Estimates, from a fitted model

For each compound: ML-estimated atomic volume Ω [Å³]; ML-estimated Debye temperature θ_D [kelvins]; ML-estimated melting point [K]
As2 S4 Tl1 | 24.5, 169, 620
Ba1 Na2 O12 V4 | 14.85, 337, 1100
Ni1 S4 Sm2 | 19.94, 301, 1700
Ag1 Cd1 Cu1 Sn1 Te4 | 30.9, 175, 900
Cl1 Cu3 Li4 O12 P3 | 11.32, 487, 1200
Cl8 Co1 Hg2 Rb2 | 28.2, 141, 610
Cs₂.₄K₀.₆Cr₂Br₉ | 33.1, 129, 880
Ge₀.₀₉Ru₀.₉₁O₂ [P4₂/mnm, #136] | 10.41, 572, 1700
NbH₂₀C₆S₂N₂O₁₂ | 9.34, 318, 440
K₄BeP₀.₅As₁.₅ | 33.8, 204, 990
Ba1 Se6 Sn2 Ti1 | 27.1, 190, 1200
Na5CuHO4 [Pnma] | 13.15, 379, 990
Br11 Cs1 Mn1 Ta3 [Pnma, #62] | 29.3, 133, 880
KHg2NO5 | 15.69, 173, 710
BiNCl8Se | 27.3, 140, 380
AgCa₀.₄Ba₀.₆F₃ | 15.90, 265, 1100
H4 I6 Ir1 O1 | 26.1, 121, 480
Al8 Mn4 Tb1 | 15.37, 494, 1500
LuAl4Sn | 20.0, 317, 1200
O24 Si7 Sr1 Tm6 | 12.68, 493, 2000
Li1 Lu2 Si2 | 19.68, 347, 1800
C1 Cl6 Lu4 O1 | 22.1, 215, 1300
Ba2 O6 Pd1 Te1 | 14.46, 326, 1700
Co1 La1 Nd5 O10 | 14.28, 386, 2100